ML estimates for possibly hypothetical materials.

crystal  symmetry  theory  shear modulus of elasticity [GPa]
KMn4O8  C2/m  ML-r²SCAN  37.0